These calculated values have been blurred a little, so none is exact

Formula, Space group, Case, Theory, Remark, Binding energy (isolated defects minus complex) for Fermi level at the host's own trapped hole's level [eV]
hexagonal La2O3, P-3m1, Si on La's site next to Sr on La's site, approximate hybrid DFT (HSE06), the host may rearrange around Si_La–Sr_La(+2); the host may rearrange around Sr_La(+1), 0.59